Machine-learning estimates

[ML-r2SCAN+D4] (100)-oriented Ca₃ZnC₃ surface (P4/mmm): work function Φ = 2.6 eV
[ML-r2SCAN] ZrPdGa (P-62c): formation enthalpy = -0.8 eV/atom